A fitted model's guesses for materials that may not exist

compound	space group	system	method	barrier height for migration [eV]
ZrN	P-62m	N migration by the vacancy mechanism, path: the easiest	ML-r²SCAN on a learned potential's paths	3.55
InScN2	Pna21	N migration by the vacancy mechanism, charge: -3, path: the easiest	ML-HSE06 on a learned potential's paths	1.45
Zr6BeSi6Te3As4	P1	As(i) migration, path: the easiest	ML-r²SCAN+rVV10 on a learned potential's paths	0.75
NbO2	P63/mmc	O migration by the vacancy mechanism, charge: -2, path: the easiest	ML-r²SCAN+rVV10 on a learned potential's paths	1.12
Y4Si3C7	I-42d	Y migration by the vacancy mechanism, charge: 3, path: the easiest	ML-r²SCAN on a learned potential's paths	2.02
Cr2Zn6In	Fmmm	zinc vacancy diffusion, path: the easiest	ML-r²SCAN on a learned potential's paths	0.37
RaTa(PO4)2	C2/m	Ra(i) migration, ion charge: 2, path: the easiest	ML-r²SCAN on a learned potential's paths	1.76
Ti4NbGe3	I4/mcm	Nb migration by the vacancy mechanism, path: the easiest	ML-r²SCAN on a learned potential's paths	1.85
CuSc3S6	R3	S(i) migration, path: the easiest	ML-r²SCAN on a learned potential's paths	0.58
KAgSn	I4/mmm	K(i) migration, path: the easiest	ML-r²SCAN on a learned potential's paths	0.15
Ag6TeS2	C2/m	S migration by the vacancy mechanism, path: the easiest	ML-r²SCAN on a learned potential's paths	0.90
GaAlBN3	P1	B migration by the vacancy mechanism, charge: 3, path: the easiest	ML-HSE06 on a learned potential's paths	2.57